C2/m NbAs2(20-1)/P-4m2 Ga2AsP(100) [zincblende (110)]; ML-r²SCAN+rVV10 with HSE06 band edges (remark: this method failed a lab check); n-SBH: 1.02 eV
Mn2FeAu (Imm2), neutral Mn vacancy, Mn-rich; ML-r2SCAN meta-GGA; E_f: 1.25 eV
Fd-3m Ge(111) covered by Pn-3m Ag2O(110); ML-r²SCAN+rVV10 (remark: this method failed a lab check); work of separation W_sep: 2.13 J/m^2
a-Hf0.48B0.41Si0.11O1.373N0.281; ML-r2SCAN meta-GGA (remark: a learned potential made the glass); static dielectric constant ε0: 11.6
Pnma Mg2SiO4(010) deposited on F-43m InSb(110); ML-r²SCAN+rVV10 with HSE06 band edges; VBO (film relative to the substrate): -3.64 eV
V21Co15Si3HC20 (P-1); ML-r2SCAN meta-GGA; estimated band gap Eg: 0.00 eV
crystalline NbIr/a-Al2O3 stack; ML-r2SCAN meta-GGA (remark: a learned potential made the glass; this method failed a lab check); effective work function of the metal on the dielectric: 4.41 eV
niobium tin nitride (Nb2SnN) (P63/mmc, hexagonal), (0001) facet; ML-r2SCAN meta-GGA; surface energy γ: 1.30 J/m^2
milotaite (PdSbSe); ML-r2SCAN meta-GGA; ρ(300 K): 40.5 μΩ·cm
amorphous 65SnO2-26SrO-9SiO2 (mol%); ML-r2SCAN meta-GGA (remark: a learned potential made the glass); static dielectric constant ε0: 13.1
MgSi2O5 (C2/c, monoclinic), V_O, defect formation energy minimized over growth conditions; ML-r²SCAN with HSE06 band edges (remark: further charges may be stable); formation energy ΔEf with the Fermi level at the center of the bandgap: 1.69 eV
TeNb2O6 (C2/c), (100) surface; ML-r2SCAN meta-GGA; ionization potential: 5.52 eV